{"compound": "RbZrGa2", "space_group": "P4/mmm", "method": "ML-DFT-r2SCAN", "N(EF) [per eV per atom]": 0.512}
{"compound": "K8Sb2Te", "space_group": "Immm", "method": "ML-r2SCAN with spin–orbit coupling", "magnitude of the valence-band spin splitting [meV]": 0.00}
{"compound": "Cs3TbAs2", "space_group": "C2/c", "method": "ML-r2SCAN+rVV10", "phonon contribution to the Helmholtz free energy (T = 50 K) [meV/atom]": 12.2}
{"compound": "BaSr3Ca2P6O21", "space_group": "C2/c", "system": "at 300 K", "method": "ML-DFT-r2SCAN", "heat-capacity-weighted anharmonic phonon linewidth as a percentage of frequency": 3.76}